| crystal | space group | case | method | remark | result |
|---|---|---|---|---|---|
| BaBe4CN2 (10-12) surface | P-3m1 | - | ML-r²SCAN | - | ionization potential 2.31 eV |
| SrSnO3/Ba0.5Pb0.5SnO3 heterojunction (substrate: Sr0.5Pb0.5SnO3(001)) | - | - | an ML model of a dielectric-dependent hybrid+SOC | this method failed a lab check | electron barrier from the first layer into the second -0.52 eV |
| AsO2Ti2 | P-6 | - | ML-r²SCAN | - | predicted band gap 0.00 eV |
| Al0.3125Ga0.6875As0.75P0.25/InAs heterojunction (substrate: GaAs(001)) | - | - | ML-HSE06+SOC | this method failed a lab check | hole barrier from the first layer into the second -0.58 eV |
| non-crystalline Pb16.8Al12.7Hf11.5O58.9 | - | - | ML-r2SCAN+rVV10 | a learned potential made the glass | density 7.45 g/cm³ |
| CaSnO3/PbHf0.25Ge0.75O3 heterojunction (substrate: NdScO3(001)) | - | - | an ML model of a dielectric-dependent hybrid+SOC | this method failed a lab check | hole barrier from the first layer into the second -1.53 eV |
| Ag8Al7InO16 | P1 | - | ML-r²SCAN | - | predicted band gap 1.07 eV |
| monolayer ZrS2 on PtTe | - | - | ML-r2SCAN+rVV10 | - | unrelaxed work of separation 0.29 J/m² |
| FeIn2Li3O6 | Cc | - | ML-r2SCAN+U and HSE06 | - | static dielectric constant 13.8 |
| Cs3F7Ir | Cm | - | ML-r²SCAN | - | predicted band gap 0.60 eV |
| In3As3Se8 | Cmmm | - | ML-r²SCAN | - | shear modulus 13.6 GPa |
| C2H7NO3S | P21/c | - | ML-HSE06 | - | electronic permittivity 2.39 |
| Ca4O9Ta2 | P21/c | Mg_Ca | ML-DD-RSH-CAM | further charges may be stable | transition level above valence band (0/-1) 6.44 eV |
| C6H5K2NaO7 | P-1 | N_O | ML-r2SCAN+rVV10 with HSE06 band edges | further charges may be stable | transition level above valence band (0/-1) 3.68 eV |
| Ca2NpRb3Se6 | C2/m | - | ML-HSE06 | - | predicted band gap 1.42 eV |
| BaLaHfTe3 | Pnnm | - | ML-r²SCAN | - | shear modulus 24.6 GPa |